According to ML-r2SCANh, tetragonal Cu2BeGeTe4 [I-4] has a static εr of 13.4.
At the ML-r²SCAN level, Mn6V2In3Cu8Ag [P3m1] shows a plasma frequency ωp of 3.32 eV.
According to ML-HSE06 + spin-orbit coupling, the junction between In0.375Ga0.625As0.75P0.25 and AlxGa1−xAs (x = 0.5) on a (001) InP substrate (remark: this method failed a lab check) has a conduction band offset (Al0.5Ga0.5As relative to In0.375Ga0.625As0.75P0.25) of 0.57 eV.
According to ML-r²SCAN, cubic CuSc4S5 [Fm-3m] has a G-modulus of 55 GPa.
According to ML-r²SCAN, the (0 0 1) surface of orthorhombic CsCu2PS4 [Pbcm] has an IP of 3.25 eV.
According to ML-r²SCAN, monoclinic SnMo2O8 [C2/m] has a high-frequency relative permittivity of 3.78.
At the ML-r²SCAN level, monoclinic LiPdSi [Pm] shows a bulk modulus B of 97 GPa.
At the ML-r²SCAN level, amorphous Sn36In31Zr17Ga16 oxide (remark: a learned potential made the glass) shows a static relative permittivity of 15.9.